Machine-learning estimates, not calculations

Task: estimate the surrogate HSE result for interstitial Ta (Ta_i) diffusion in 4H-silicon carbide (+3 charge state).
Answer: migration barrier 2.36 eV